Approximate values from a learned model for known or invented materials (not simulated directly):

ML-HSE06 + spin-orbit coupling gives the In0.4375Ga0.5625As0.9375Sb0.0625–InP heterointerface, strained to InP (110) (remark: this method failed a lab check) an electron barrier from the first layer into the second of 0.30 eV.